# Machine-learning estimates for real and hypothetical materials

* Pd2Ge/GaAs(001) contact: ML-DFT (r2SCAN) interface energy 0.95 J/m²
* Ti2AlN/CdTe(110) contact: ML-DFT (r2SCAN) interface energy -0.18 J/m²
* Zr/SiGe(001) contact: ML-DFT (r2SCAN) interface energy -1.88 J/m²
* Zr2Cu on InP(110): ML-DFT (r2SCAN) interface energy -1.47 J/m²
* Ag3Sn/AlGaAs2(001) contact: ML-DFT (r2SCAN) interface energy 0.72 J/m²
* NbSn2 on AlN(0001): ML-DFT (r2SCAN) interface energy 2.03 J/m²
* Zr2Pd/β-Ga2O3(001) contact: ML-DFT (r2SCAN) interface energy -3.42 J/m²
* Bi/AlGaAs2(110) contact: ML-DFT (r2SCAN) interface energy 0.68 J/m²